Estimates, from a fitted model

# ML-estimated static permittivity; ML-estimated enthalpy of formation ΔH_f [eV/atom]
SeF₆, 3.59 -1.62
Nb₃Si₂P₅O₁₆, 9.1 -2.61
Cd₄LaFe₃O₁₀, 21.2 -1.82
Nb₂O₉Se₂, 21.3 -1.92
CuZrNb2O8, 29.1 -2.75
CsNdTa2O7, 46.1 -3.18
Rb₂LiN, 10.9 -0.06
CrMoInAgO8, 12.1 -1.63
CoTi₀.₈Sn₀.₂O₃, 27.7 -2.33
TmMoClO₄, 9.8 -2.66
Ba2HoTa0.15Nb0.85Ce0.018O6.036, 39.0 -3.45
CsNb₀.₂₅Ta₀.₇₅O₃, 40.9 -2.84
Mg₂Nb₄Ba₇O₁₉, 32.2 -3.25
Sr9Ce2Ge12O36, 10.3 -2.66
Er₂Os₂O₇, 16.6 -2.44
CaB2Ge2O8, 8.0 -2.53
Ba2TbNbCe0.0166Gd0.0014O6.04, 41.6 -3.41
Zr₂Ga₂Mo₅O₂₂, 10.1 -2.33
Mn₃CoNb₂O₉, 19.9 -2.38
Ba₃GdTa₃O₁₂, 30.4 -3.38
CaCo₀.₆₄₄Mg₀.₂₇₆Al₀.₁₆Si₁.₉₂O₆, 8.1 -3.04
LuBiTeO₆, 25.4 -2.03
Nd₃NbTe₃O₄, 23.6 -2.62
Mn₂.₉Ti₀.₁As₂O₈, 10.3 -1.85
Pr₃AuO₆ (#2), 17.0 -2.87
LaIn₂GaO₆, 14.9 -2.45
La₁.₉Dy₀.₁O₃, 20.2 -3.75
TaGe2N3, 44.1 -0.48
GdTiNbO6, 31.4 -3.34
LiGd₂Ag₂SbS₇, 22.0 -1.21
Mg₄B₃BiS₁₀, 14.0 -0.98
Ba₃Cu₂(IO₂)₂, 9.4 -2.07